Surrogate-model predictions

According to ML-r2SCAN, S on C moving with a neighbouring V_C in the -2 charge state in SiC (space group P63mc) (4H) has an activation energy for migration of 3.99 eV.
According to estimated r2SCAN, migration of interstitial Si in TiO2 (space group P42/mnm) (rutile, charge 0) has a migration barrier of 1.08 eV.
According to ML-r2SCAN, vacancy-assisted Al on Zr sites (with V_Zr), q = -5 in tetragonal ZrO2 has a kinetic barrier to long-range diffusion of 2.46 eV.